Estimated by a model fitted to DFT

formula	symmetry	system	method	result
corundum (Al2O3)	-	(Be_Al + Ge_Al) complex	ML-HSE06	binding energy (positive if they attract) (Be_Al(0) + Ge_Al(+1) → Be_Al–Ge_Al(+1)) 0.24 eV
cubic diamond (C)	-	(As_C + Fe_i) complex	ML-predicted HSE06	binding energy (positive if they attract) (Fermi level at the valence band's top) -1.63 eV
m-HfO2	-	(C_Hf + In_Hf) complex	ML-estimated HSE06	binding energy (positive if they attract) (C_Hf(+1) + In_Hf(0) → C_Hf–In_Hf(+1)) 0.96 eV
beta-Si3N4	P63/m, #176	(La_Si + Zr_Si) complex	surrogate HSE06	binding energy (positive if they attract) (Fermi level at mid-gap) 0.2 eV
alpha-quartz SiO2	-	(Ca_Si + Y_Si) complex	ML-predicted HSE06	binding energy (positive if they attract) (Ca_Si(0) + Y_Si(-1) → Ca_Si–Y_Si(-1)) 1.84 eV
4H-SiC	-	(In_Si + V_Si) complex	ML-HSE06	binding energy (positive if they attract) (between neutral defects) 0.83 eV
bixbyite In2O3	Ia-3	S on O's site next to interstitial O	surrogate HSE06	binding energy (positive if they attract) (Fermi level at mid-gap) 1.98 eV
wurtzite AlN	P63mc	Cd on Al's site next to P on N's site	ML-predicted HSE06	binding energy (positive if they attract) (Fermi level at mid-gap) 0.02 eV
2H-WSe2	P63/mmc	Br on Se's site next to Mo on W's site	estimated HSE06	binding energy (positive if they attract) (Fermi level at the valence band's top) -0.04 eV